Rough figures, taken from calculations and perturbed at random

Task: estimate the approximate HSE06 result for the first-neighbour pair formed by a single Sn atom replacing Hf and the Ba_Hf substitutional defect in monoclinic HfO2 (remark: some electrons of Ba_Hf–Sn_Hf(-4) may be the host's own; the host may rearrange around Ba_Hf–Sn_Hf(-4)).
Answer: binding energy with the Fermi level at the conduction band's bottom -0.2 eV

Task: estimate the approximate HSE06 result for the B_C substitutional defect adjacent to Al occupying one Si site in 3C-SiC.
Answer: ε(0/-1) measured down from the conduction band edge 1.48 eV

Task: estimate the approximate HSE06 result for the nearest-neighbour configuration of one Sb atom in place of a host Sn atom and F at a site normally held by O in cassiterite (SnO2).
Answer: binding energy (positive if they attract) (between neutral defects) -0.76 eV

Q: What does approximate HSE06 give for diffusing Na interstitials [+1] in monoclinic ZrO2?
A: The migration barrier (within the (-1 0 2) plane) is 2.75 eV.

Q: What does approximate HSE06 give for one Y atom in place of a host Al atom and substitutional Ge on the Al site on neighbouring sites in α-Al2O3 [R-3c] (remark: Ge_Al–Y_Al(-3) may not be converged; some electrons of Ge_Al–Y_Al(-3) may be the host's own; some electrons of Ge_Al(-3) may be the host's own)?
A: The complex binding energy for total charge -3 is 0.99 eV.

Q: What does approximate HSE06 give for a nitrogen interstitial beside a germanium atom occupying an aluminum site in wurtzite AlN [P63mc]?
A: The energy released by the reaction Ge_Al(+1) + N_i(0) → Ge_Al–N_i(+1) is -0.29 eV.

Task: estimate the approximate r2SCAN result for Bi migration by the vacancy mechanism in C [Fd-3m] (diamond-cubic, on C's site, paired with a vacancy of C, charge -1) (remark: r2SCAN's barrier changed by -0.99 eV from the smaller supercell to the larger, so it may not be converged in the cell's size).
Answer: migration barrier (in all three dimensions) 10.58 eV

Q: What does approximate r2SCAN give for the Al interstitial carrying total charge +3 in HfSiO4 (zircon-type)?
A: The migration barrier (along [0 0 1]) is 0.71 eV.

Task: estimate the approximate r2SCAN meta-GGA result for vanadium migration by the interstitial mechanism in La2O3 [P-3m1] (hexagonal, charge +2, unpaired electrons: 3) (remark: The lowest form's or the saddle's largest moves, in the smaller cell and then in HSE06, add up to over 0.8 Å, so HSE06's value is less sure).
Answer: migration barrier (within the (0 0 1) plane) 1.85 eV

Q: What does approximate HSE06 give for the O_N-V_Si complex in Si2N2O [Cmc21] (remark: O_N–v_Si can rearrange into a lower defect)?
A: The 0/-1 ionization level above the VBM is 1.8 eV.

Task: estimate the approximate r2SCAN result for the As interstitial with charge -1 in WS2 (bulk 2H) (remark: In r2SCAN a form with the displaced host atom further from the guest, or the host further rearranged, lies up to 0.3 eV below the lowest compact form).
Answer: diffusion barrier (within the (0 0 1) plane) 0.93 eV

Task: estimate the approximate HSE06 result for a missing O atom beside the Al vacancy in rhombohedral LaAlO3.
Answer: location of ε(-2/-3) above the valence band edge 5.34 eV

Q: What does approximate r2SCAN give for interstitial F atoms carrying total charge +1 in LiTaO3 [R3c] (rhombohedral) (remark: The r2SCAN search in 80 sites also met a path whose top is at only about 2.2 eV; At the highest saddle the closed shell isn't the lowest electronic state)?
A: The migration barrier (in all three dimensions) is 2.76 eV.

Task: estimate the approximate HSE06 result for the V_Ge defect immediately neighbouring the Ge monovacancy in zinc-blende SiGe (an ordered alloy) (remark: v_Ge–v_Ge(-2) can rearrange into a lower defect; a lower state of v_Ge–v_Ge(-2) may be missing; v_Ge(-1) can rearrange into a lower defect).
Answer: energy released by the reaction v_Ge(-1) + v_Ge(-1) → v_Ge–v_Ge(-2) 2.03 eV

Task: estimate the approximate HSE06 result for Ti at a site normally held by Mo next to the S vacancy in bulk 2H-MoS2.
Answer: binding energy at E_F = the valence band's top 0.05 eV

Q: What does approximate HSE06 give for substitutional Be on the B site paired with a single Be atom replacing B at nearest-neighbour distance in zinc-blende BN?
A: The complex binding energy, Be_B(-1) + Be_B(-1) + h⁺ → Be_B–Be_B(-1) is 0.49 eV.

Q: What does approximate HSE06 give for mobile interstitial Be with charge +2 in anatase TiO2?
A: The kinetic barrier to long-range diffusion (in all three dimensions) is 1.58 eV.

Task: estimate the approximate HSE06 result for the F_O substitutional defect paired with one H atom in an interstitial position at nearest-neighbour distance in antiferrodistortive SrTiO3 (remark: sensitive to the host's soft mode; the perfect host can distort, which the reference lacks).
Answer: binding energy when E_F lies at the conduction band's bottom -0.13 eV

Q: What does approximate HSE give for diffusion of interstitial vanadium in magnesium oxide (doubly positive, unpaired electrons: 3) (remark: In r2SCAN a form with the displaced host atom further from the guest, or the host further rearranged, lies up to 0.2 eV below the lowest compact form)?
A: The energy barrier for three-dimensional migration is 1.03 eV.

Task: estimate the approximate HSE06 result for Ge on Si's site next to Hf on Si's site in α-quartz SiO2 [P3221].
Answer: binding energy at E_F = the valence band's top 0.07 eV

Task: estimate the approximate HSE06 result for Co atom at an interstitial site in charge state 0 in zinc-blende GaP (unpaired electrons: 1) (remark: The search reached its limit of time before it had tried every likely hop, so a lower path is likelier than usual).
Answer: migration barrier (in all three dimensions) 0.21 eV

Task: estimate the approximate HSE06 result for Ga in interstitial configuration with charge +1 in zircon, ZrSiO4.
Answer: migration barrier (along [0 0 1]) 0.37 eV

Task: estimate the approximate HSE06 result for N on O's site next to N on O's site in cuprite Cu2O.
Answer: fixed-charge binding energy (q = 0) 0.11 eV

Task: estimate the approximate r2SCAN result for Nb on the Au site paired with a Au vacancy in fcc Au.
Answer: migration barrier (in all three dimensions) 1.15 eV

Q: What does approximate HSE06 give for an empty N lattice site next to substitutional B on the Si site in β-Si3N4?
A: The binding energy (positive if they attract) (between neutral defects) is 4.66 eV.

Q: What does approximate HSE06 give for N on O's site next to Ti on In's site in bixbyite In2O3 [Ia-3]?
A: The thermodynamic charge transition level (+2/0) from the valence band is 1.51 eV.

Q: What does approximate HSE06 give for Te substituting for As paired with the Ga vacancy in CuAu-type InGaAs2 (an ordered alloy) (remark: v_Ga can rearrange into a lower defect)?
A: The neutral complex dissociation energy is 1.25 eV.

Task: estimate the approximate HSE06 result for a complex of a fluorine atom occupying an oxygen site and an In_Ga substitution in β-Ga2O3.
Answer: E_B (neutral) -0.99 eV

Q: What does approximate HSE06 give for the Cd_Ga-Li_i pair in wurtzite GaN?
A: The binding energy with pair and constituents neutral is 3.59 eV.

Q: What does approximate HSE06 give for Li on Zn's site next to W on In's site in crystalline InGaZnO4, with Ga and Zn ordered in rows?
A: The binding energy in the neutral charge state is 3.03 eV.

Task: estimate the approximate HSE06 result for the Zr vacancy beside a F_O substitution in HfZrO4 [Pc] (an ordered alloy) (remark: F_O–v_Zr can rearrange into a lower defect; v_Zr can rearrange into a lower defect).
Answer: binding energy (positive if they attract) (F_O(+1) + v_Zr(-4) → F_O–v_Zr(-3)) 1.52 eV

Q: What does approximate HSE06 give for a nearest-neighbor pair of an O_i interstitial and a P_Ge substitution in germanium?
A: The binding energy (positive if they attract) (P_Ge(+1) + O_i(0) → P_Ge–O_i(+1)) is 0.5 eV.